Machine-learning estimates, not calculations

With estimated r2SCAN+rVV10, we obtain for cubic Mo<sub>3</sub>Si (110) covered by orthorhombic Cu<sub>2</sub>SnTe<sub>3</sub> (010) a work of separation of 3 J/m².
Calculations on hexagonal MgTe (11-20) covered by cubic antiperovskite K<sub>3</sub>AuO (110) with estimated r2SCAN+rVV10 yield a work of separation of 0.2 J/m².
With estimated r2SCAN+rVV10, we obtain for hexagonal TaS<sub>2</sub> (0001) covered by L12 ThRh<sub>3</sub> (100) a work of separation of 2.6 J/m².
With estimated r2SCAN+rVV10, we obtain for P63/mmc V2GaC(0001) on Pm-3n V3Ge(111) a work of separation of 4.7 J/m².
With estimated r2SCAN+rVV10, we obtain for Pm-3n W(110) on F-43m TiNiSn(110) (remark: this method failed a lab check: work of separation) a work of separation of 4.1 J/m².
With estimated r2SCAN+rVV10, we obtain for cubic TaC (100) covered by cubic ZrB<sub>12</sub> (111) a work of separation of 3 J/m².
Calculations on I4/mmm K2MgH4(001) on Fm-3m K2Se(111) with estimated r2SCAN+rVV10 yield a work of separation of 0.2 J/m².
Calculations on cubic TiIr<sub>3</sub> (110) covered by CsCl-type YbPd (110) with estimated r2SCAN+rVV10 yield a work of separation of 3.4 J/m².
Calculations on orthorhombic Ag<sub>2</sub>O<sub>3</sub> (010) covered by hexagonal GaN (11-20) with estimated r2SCAN+rVV10 yield a work of separation of 2.7 J/m².
Calculations on orthorhombic CaH<sub>2</sub> (001) covered by cubic TiNiSn (100) with estimated r2SCAN+rVV10 yield a work of separation of 1.7 J/m².
Calculations on monoclinic HfZrO<sub>4</sub> (001) [ferroelectric hafnia (100)] covered by cubic RbI (100) with estimated r2SCAN+rVV10 yield a work of separation of 0.5 J/m².
Calculations on Pnma LaLuO3(001) on F-43m CdS(110) with estimated r2SCAN+rVV10 yield a work of separation of 1.3 J/m².
Calculations on spinel MgSc<sub>2</sub>S<sub>4</sub> (110) covered by orthorhombic Pd<sub>3</sub>B (001) with estimated r2SCAN+rVV10 (remark: this method failed a lab check: work of separation) yield a work of separation of 1.2 J/m².
Calculations on tetragonal Ti<sub>5</sub>Se<sub>4</sub> (100) covered by B2 PrMg (110) with estimated r2SCAN+rVV10 yield a work of separation of 1.2 J/m².
With estimated r2SCAN+rVV10, we obtain for bcc Li (100) covered by fcc Pb (111) a work of separation of 1.3 J/m².
With estimated r2SCAN+rVV10, we obtain for tetragonal TiSb<sub>2</sub> (101) covered by orthorhombic Zr<sub>3</sub>AlN (001) a work of separation of 2.3 J/m².
Calculations on tetragonal TiSb<sub>2</sub> (110) covered by cubic VN (100) with estimated r2SCAN+rVV10 yield a work of separation of 1.1 J/m².
With estimated r2SCAN+rVV10, we obtain for cubic Cs<sub>2</sub>PbCl<sub>6</sub> (100) covered by tetragonal CoPt (001) (remark: this method failed a lab check: work of separation) a work of separation of 0.6 J/m².
Calculations on the Ba (110)/YF<sub>3</sub> (010) interface with estimated r2SCAN+rVV10 (remark: this method failed a lab check: a work of adhesion's change between two substrates) yield a work of separation of 0.5 J/m².
Calculations on CuZn(110) on MgF2(101) (rutile structure) with estimated r2SCAN+rVV10 (remark: this method failed a lab check: a work of adhesion's change between two substrates) yield a work of separation of 0.4 J/m².
With estimated r2SCAN+rVV10, we obtain for R-3m Y2C(0001) on R-3m TlBiS2(0001) (remark: this method failed a lab check: work of separation) a work of separation of 0.7 J/m².
Calculations on fcc Rh (100) covered by orthorhombic ZrSi (111) with estimated r2SCAN+rVV10 yield a work of separation of 5.1 J/m².
With estimated r2SCAN+rVV10, we obtain for fluorite-type NiSi<sub>2</sub> (111) covered by tetragonal MoSi<sub>2</sub> (001) a work of separation of 2.5 J/m².
Calculations on the AgMg (110)/Nb<sub>2</sub>C (01−12) interface with estimated r2SCAN+rVV10 (remark: this method has passed no lab check, and failed one on pairs that react) yield a work of separation of 2.2 J/m².
With estimated r2SCAN+rVV10, we obtain for hexagonal Zr (10-10) covered by cubic Ni<sub>3</sub>Ge (110) a work of separation of 5.1 J/m².
With estimated r2SCAN+rVV10, we obtain for Pnma Ir2Si(001) on C2/c NdNbO4(22-1) (remark: this method failed a lab check: work of separation) a work of separation of 1.3 J/m².
With estimated r2SCAN+rVV10, we obtain for R-3 Mo3Te4(01-12) on Fd-3m Ca2Ta2O7(110) (remark: this method failed a lab check: work of separation) a work of separation of 0.6 J/m².
Calculations on orthorhombic InBr (010) covered by orthorhombic Nb<sub>2</sub>B<sub>3</sub> (010) with estimated r2SCAN+rVV10 (remark: this method failed a lab check: work of separation) yield a work of separation of 1.3 J/m².
With estimated r2SCAN+rVV10, we obtain for hexagonal Cr<sub>2</sub>AlC (0001) covered by hexagonal Co (10-11) a work of separation of 5.3 J/m².
Calculations on orthorhombic PdP<sub>2</sub>O<sub>6</sub> (010) covered by tetragonal Ti<sub>4</sub>O<sub>5</sub> (100) with estimated r2SCAN+rVV10 (remark: this method failed a lab check: work of separation) yield a work of separation of 2.1 J/m².
Calculations on hexagonal Na<sub>3</sub>P (10-10) covered by tetragonal Ta<sub>2</sub>Si (112) with estimated r2SCAN+rVV10 (remark: this method failed a lab check: work of separation) yield a work of separation of 2 J/m².
With estimated r2SCAN+rVV10, we obtain for monoclinic InNbO<sub>4</sub> (110) covered by cubic TiW (110) [bcc (110)] (remark: this method failed a lab check: work of separation) a work of separation of 2.9 J/m².